W(110) on BaO-ended BaZrO3(001) (cubic perovskite structure) by ML-r2SCAN+rVV10 with HSE06 band edges -> electron barrier 0.88 eV
amorphous (TeO2)0.54(TiO2)0.46 by ML-r2SCAN with HSE06's shift (remark: a learned potential made the glass; this method failed a lab check) -> estimated Tauc gap 3.60 eV
Im-3m Cr(110) on F-43m ErNiSb(110) by ML-r2SCAN+rVV10 with HSE06 band edges (remark: this method failed a lab check; 4f levels left out) -> electron barrier 0.09 eV
La0.5Bi0.5Al0.75Sc0.25O3/LaAlO3 interface, (001) orientation, at the in-plane lattice constant of LaAl0.5Ga0.5O3 by an ML model of a dielectric-dependent hybrid + SOC (remark: this method failed a lab check) -> electron barrier from the first layer into the second 1.11 eV
Fe2As on β-Ga2O3(010) by ML-r2SCAN with HSE06 band edges (remark: this method failed a lab check) -> electron barrier 0.80 eV
film of tetragonal W2B(101) on rhombohedral LaAlO3(01-12) by ML-r2SCAN+rVV10 (remark: this method failed a lab check) -> work of separation 2.08 J/m²
amorphous Y0.53Si0.44Mg0.03O0.943N0.508 by ML-DFT-HSE06 (remark: a learned potential made the glass) -> estimated gap with tail states 4.18 eV
BaZnSe2 (space group P-4m2), Y on Ba's site by ML-DFT-HSE06 (remark: further charges may be stable) -> transition level above valence band (+1/0) 1.91 eV
CaFe2O4-type SrY2O4(001) with a tetragonal Sr2ZnN2(001) overlayer by ML-r2SCAN+rVV10 with HSE06 band edges -> valence offset (film less substrate) 2.60 eV
Cr in the Pt matrix (T = 750 K) by ML-DFT-r2SCAN -> free energy of segregation to grain boundaries 0.07 eV
Im-3m Cs(110) on R3m BaTiO3(11-20), fit 2 by ML-r2SCAN+rVV10 (remark: this method failed a lab check) -> work of separation 0.73 J/m²
crystalline HfZr deposited on a-HfSiO4, with 7 O/nm² at the interface by ML-DFT-r2SCAN (remark: a learned potential made the glass) -> unrelaxed work of separation 1.92 J/m²
PtBi2 on α-Ga2O3(0001) by ML-r2SCAN with HSE06 band edges (remark: this method failed a lab check) -> electron barrier 1.62 eV
CdO3Pb2 (space group Pnma) by ML-HSE06+D3 -> estimated band gap 2.44 eV
Ge/Ge0.875Si0.125 interface, (001) orientation, at the in-plane lattice constant of GaAs by ML-HSE06 + SOC (remark: this method failed a lab check) -> electron barrier from the first layer into the second 0.02 eV
amorphous (CaO)0.511(TiO2)0.25(Y2O3)0.087(ZrO2)0.152 by ML-r2SCAN with HSE06's shift (remark: a learned potential made the glass; this method failed a lab check) -> estimated Tauc gap 4.71 eV
amorphous As50S50 by an ML model of a learned potential -> density 3.23 g/cm³
ScV (space group Pm-3m), v_Sc^{0} defect, scandium-rich environment by ML-DFT-r2SCAN -> defect formation energy 1.90 eV
PbHfO3/BiIn0.75Sc0.25O3 interface, (001) orientation, at the in-plane lattice constant of SrSnO3 by an ML model of a dielectric-dependent hybrid + SOC (remark: this method failed a lab check) -> electron barrier from the first layer into the second 0.22 eV
Lu3Si5 on CdZnTe2(110) by ML-DFT-r2SCAN -> interface energy 0.10 J/m²
film of TiN(001) on Ti-terminated Ti2AlN(0001) (211 MAX type) by ML-r2SCAN+rVV10 (remark: this method failed a lab check) -> work of separation 3.10 J/m²
CaRuZn(101) slab (space group Imma) by ML-RPBE -> adsorption energy of O by RPBE -0.94 eV
MnSeSi (space group P4/nmm) by ML-DFT-r2SCAN -> shear modulus 23.2 GPa
CaZnW2O8 (space group Amm2), Zn on W's site by ML-DD-RSH-CAM (remark: further charges may be stable) -> transition level above valence band (0/-1) 2.41 eV